Machine-learning estimates (not simulated directly).

[ML-r2SCAN+rVV10] AgMg(110) on Nb2O5(111) (B-type pentoxide structure) (remark: this method failed a lab check): work of separation (WoS) = 1.23 J m-2
[ML-r2SCAN+rVV10] Rh(111) on top of Al-ended 211 MAX-structured Ti2AlN(0001) (remark: this method failed a lab check): work of separation (WoS) = 5.07 J m-2